Approximate values: calculated results with some random noise added.

Density functional theory with approximate r²SCAN (VASP, unrelaxed, k points: 2) puts the segregation energy E_seg from the bulk for B for Si in plane 2 (site 2, with 1 Ti and 4 Si as neighbours) at a contact of amorphous Ti0.50Si0.50 on Si, sample 26 at -1.1 eV.
For Mg on Ga's site next to interstitial Li in wurtzite GaN (P63mc), approximate hybrid DFT (HSE06) gives the binding energy (neutral pair from neutral constituents, positive means attraction) as about 4.0 eV.
Turning to the BiOCl/ZnPS3 vdW heterojunction, the approximate r²SCAN+rVV10 with HSE06 band edges conduction-band offset (top layer minus the bottom layer) amounts to about -1.39 eV.
We consider In0.25Al0.0625Ga0.6875As/In0.4375Al0.5Ga0.0625As0.75P0.25 (substrate: InP(001)), for which the approximate HSE06+SOC conduction-band offset (second layer minus the first layer) is 0.5 eV.
The approximate DFT (r2SCAN) number for the Gibbs energy of GB segregation of Y in hcp Co at 650 K is about -1.42 eV.
For the MoTe2/MgPSe3 vdW heterojunction, approximate r²SCAN+rVV10 with HSE06 band edges gives the conduction-band offset (top layer minus the bottom layer) as -0.2 eV.
For a system consisting of O on the P site complexed with Se on the P site in zinc-blende InP (remark: the host may rearrange around O_P–Se_P(0)), the approximate hybrid DFT (HSE06) metastable donor level (+/0) below E_c is about 0.45 eV.
For PtTeSe on SnSe2, the conduction-band offset (top layer minus the bottom layer) expected from approximate r²SCAN+rVV10 with HSE06 band edges is 0.9 eV.
The valence-band offset (bottom layer minus the top layer) that approximate r²SCAN+rVV10 with HSE06 band edges assigns to the BN/CaI2 vdW heterojunction (remark: this method failed a lab check: barrier for holes) is -0.82 eV.
Applied to La on the Zr site complexed with Sr on the Hf site in HfZrO4 (No. 7, ordered alloy structure), approximate PBE0 gives the binding energy ((La_Zr-Sr_Hf)′′′ formed from La_Zr′ + Sr_Hf′′, positive means attraction) as -0.3 eV.
With approximate DFT (r2SCAN), the three-dimensional diffusion barrier (upper limit) for He hopping between interstitial positions in HfO2 (No. 29, polar orthorhombic, q = 0) is about 1.73 eV.
The entry for the tetragonal LuVO4(100)/rhombohedral RbDyO2(0001) heterointerface (remark: 4f levels left out) records the approximate r²SCAN+rVV10 with HSE06 band edges conduction-band offset (film minus the substrate) as -4.22 eV.
We report the approximate PBE0 acceptor level (0/-) above E_v for La on Ca's site next to a vacancy of F in CaF2 (Fm-3m) as 9.67 eV.
For reference, the approximate hybrid DFT (HSE06) binding energy (neutral pair from neutral constituents, positive means attraction) for N on the O site complexed with Si on the Zr site in monoclinic ZrO2 (No. 14) is about 0.9 eV.
We consider Na on Zn's site next to a vacancy of O in wurtzite ZnO (P63mc), for which the approximate DFT (r2SCAN) minimum computed energy of the pair at 4.57 Å relative to the pair at its shortest separation (total charge +1) is 0.37 eV.
Note that the approximate DFT (r2SCAN) transfer energy from bulk Ge to bulk Si0.5Ge0.5 for the Si0.5Ge0.5/Ge(001) heterojunction with an interfacial Ge or Si atom replaced by B (1.55×10¹⁴ cm⁻²) (remark: the alloy is an ordered stand-in) is 0.17 eV.
As for N on the O site complexed with Si on the Zr site in monoclinic ZrO2 (No. 14), the binding energy (neutral pair from neutral constituents, positive means attraction) with approximate hybrid DFT (HSE06) comes out at 1.02 eV.
Approximate hybrid DFT (HSE06) | P on the Si site complexed with Ti on the Si site in β-Si3N4 | binding energy (neutral pair from neutral constituents, positive means attraction) | about 1.23 eV
